ML estimates for known or invented materials (not simulated directly)

According to ML-r2SCAN with HSE06 band edges, an In/6H-SiC(0001) Schottky contact (remark: this method failed a lab check) has an electron barrier of 1.0 eV.

At the ML-r2SCAN with HSE06 band edges level, a VPd3/3C-SiC(001) Schottky contact (remark: this method failed a lab check) shows an electron barrier of 0.7 eV.